ML estimates for possibly hypothetical materials (not simulated directly)

Pa2TlAgBr12 (R-3, #148) / ML-r2SCAN and r2SCAN+rVV10 / optical permittivity ε_opt 4.1
BaPd5 (P6/mmm, #191), neutral Pd-site vacancy, Pd-rich conditions / ML-r²SCAN / formation energy 0.7 eV
(La2O3)0.354(Al2O3)0.22(SiO2)0.425 glass / ML-r²SCAN (remark: a learned potential made the glass) / predicted energy gap including band tails 4.4 eV
Hf4Zr5Ga3GeC4 (P1), (001) surface / ML-r²SCAN / surface energy per unit area 2.0 J m-2
Cd3ZnO4 (Pmn21), Li on Cd's site / ML-r2SCAN with HSE06 band edges (remark: further charges may be stable) / (-/0) charge transition level above the VBM 0.2 eV
Al0.9375Ga0.0625P/GaAs0.0625P0.9375, strained to GaP (001) / ML-HSE06 + spin-orbit coupling (remark: this method failed a lab check) / CBO (second layer relative to the first layer) 0.6 eV
AgPS (Pnma), Br on S's site / ML-HSE06 (remark: further charges may be stable) / (-/0) charge transition level above the VBM 0.6 eV
Ba3SrCu2W9 (P-4m2, #115) / ML-r²SCAN / plasma energy 3.0 eV
K2MnCl4·2H2O (I-42m, #121) / ML-r2SCAN+U / predicted VBM–CBM gap 4.7 eV
GaAlO3 (Pnma), interstitial H / an ML model of the study of a defect (r2SCAN, against HSE06's band edges) (remark: further charges may be stable) / defect formation energy at mid-gap under the most favorable growth conditions 1.1 eV
LiCuMgSnSe4 (I-4, #82), Li-site vacancy, in the growth environment that most promotes this defect / ML-r2SCAN+rVV10 with HSE06 band edges (remark: further charges may be stable) / formation energy for EF in the middle of the band gap 0.6 eV
amorphous Hf75Al25 oxynitride with 33% N / ML-r2SCAN with HSE06's shift (remark: a learned potential made the glass; this method failed a lab check) / predicted Tauc gap 3.7 eV
WO(As2O7) (P21/c) / ML-r²SCAN / enthalpy of formation -1.6 eV atom⁻¹
monoclinic Bi2In4S9(001)/hexagonal CaTa4O11(11-20) / ML-r2SCAN+rVV10 (remark: this method failed a lab check) / interfacial work of separation 0.9 J m-2
CuSnTeO6 (C2/c, #15), (101) surface, from the bulk band edges / ML-HSE06 / ionization energy 8.4 eV
In0.5Ga0.5As/Al0.6875Ga0.3125As0.4375Sb0.5625, strained to GaP (110) / ML-HSE06 + spin-orbit coupling (remark: this method failed a lab check) / CBO (second layer relative to the first layer) 0.1 eV